Surrogate-model predictions

GeO2 [P3121], B migration by the interstitial mechanism, α-quartz, charge -1
functional: surrogate r2SCAN
migration barrier: 2 eV

h-BN, B on N's site next to Zr on B's site
functional: ML-HSE06
charge-conserving binding energy for B_N(0) + Zr_B(+1) → B_N–Zr_B(+1): 0.86 eV

α-quartz SiO2, Te substituting for O next to Y in place of one Si atom
functional: ML-estimated HSE06
remark: shallow levels aren't counted
+4/+3 thermodynamic level (from VBM): 0.04 eV

4H-SiC, Ti in interstitial configuration in the +4 charge state
functional: ML-predicted r2SCAN
activation energy for migration: 2.43 eV

Ni [Fm-3m], vacancy-assisted S on Ni sites (with V_Ni), fcc
functional: estimated r2SCAN
migration barrier: 1.12 eV

wurtzite AlN [P63mc], Cd-on-Al substitution next to La substituting for Al
functional: ML-HSE06
equilibrium binding energy at the conduction band's bottom: 0.01 eV

zinc-blende CdTe, Zr_Cd substitutional defect as a nearest neighbour of an interstitial Li atom
functional: ML-HSE06
remark: shallow levels aren't counted
+3/+1 charge-state transition energy above the VBM: 1.05 eV

zinc-blende AlAs, P interstitial in charge state +1
functional: ML-r2SCAN
activation energy for migration: 0.86 eV

alpha-Al2O3 [R-3c], complex of Ga replacing an Al atom and a P atom occupying an O site
functional: surrogate HSE06
remark: shallow levels aren't counted
+1/0 level relative to the VBM: 2.68 eV

ZnTe [F-43m], interstitial Ge diffusion, zinc-blende, charge 0
functional: ML-predicted r2SCAN
migration barrier: 0.47 eV

B4 zinc(II) oxide, vanadium interstitial paired with interstitial Zn
functional: surrogate HSE06
binding energy (positive if they attract) (vanadium_i(+1) + Zn_i(+2) → vanadium_i–Zn_i(+3)): -0.61 eV

Sc2O3 [Ia-3], interstitial hafnium diffusion, bixbyite, charge +2
functional: ML-r2SCAN
migration barrier: 2.24 eV